Surrogate-model predictions

When a vacancy on the silicon site beside gold replacing a silicon atom in 4H-SiC is calculated with surrogate HSE06, the pair binding energy (Au_Si(-1) + v_Si(-1) → Au_Si–v_Si(-2)) is 0.51 eV. We ran ML-predicted HSE06 on a complex of hafnium on the germanium site and a N_i interstitial in germanium and found that its binding energy at E_F = the valence band's top is 0.74 eV.